Neural-network predictions for materials that may not exist (not calculations).

When amorphous ZnO-SrO-La₂O₃ (molar ratio 59.1:33.3:7.5) is calculated with ML-r²SCAN+rVV10 (remark: a learned potential made the glass), the modulus of elasticity in tension is 68 GPa.
We ran ML-r²SCAN+rVV10 on amorphous Ta65Sr35 oxide (remark: a learned potential made the glass) and found that its modulus of elasticity in tension is 72 GPa.
We ran ML-r²SCAN+rVV10 on amorphous WO₃-ZrO₂ (molar ratio 51:49) (remark: a learned potential made the glass) and found that its modulus of elasticity in tension is 63 GPa.
When amorphous HfO₂-Al₂O₃-MgO-La₂O₃ (molar ratio 55.7:22.8:17.7:3.8) is calculated with ML-r²SCAN+rVV10 (remark: a learned potential made the glass), the modulus of elasticity in tension is 140 GPa.